Calculated results with some random noise added

At the approximate HSE06 level, a nearest-neighbor C_Ga–Li_Ga pair in wurtzite GaN [P6₃mc] (remark: the host may rearrange around C_Ga–Li_Ga(+2)) shows a double donor level (2+/+) above E_v of 0.76 eV.